Estimated by a model fitted to DFT

high-temperature BaGeO3(001)/trigonal BaSb2O6(11-20) by ML-estimated r2SCAN+rVV10 → work of interfacial separation 1.04 J m⁻²